crystal	theory	remark	change in threshold voltage [V]
amorphous SiO₂–HfO₂ dielectric stack incorporating a layer of In–Y–O with cation fractions of 50% In and 50% Y	ML-r²SCAN	a learned potential made the glass; this method failed a lab check; the HfO2 is largely crystalline	-0.26